Crystal  Space group  Case  Functional  Remark  Result
CaLa$_3$GaSi$_3$(0 1 0) surface  Pmm2, no. 25  -  ML-r2SCAN  -  specific surface energy 0.75 J m⁻²
SiO$_2$/HfO$_2$ (amorphous, oxide dipole layer with Gd/In = 50/50)  -  -  ML-r2SCAN  a learned potential made the glass; this method failed a lab check; the HfO2 is largely crystalline  ΔV$_{th}$ -0.289 V
Cs$_2$RbAg$_2$GaS$_4$  P2$_1$/c, no. 14  Ge incorporated on the Ga sublattice  an ML model of the study of a defect (r2SCAN, against HSE06's band edges)  further charges may be stable  E$_{form}$ (mid-gap Fermi level, growth conditions favoring the defect) 0.47 eV
Bi$_2$MnScO$_6$  P$\bar{1}$, no. 2  -  ML-HSE06  -  predicted E$_{gap}$ 2.85 eV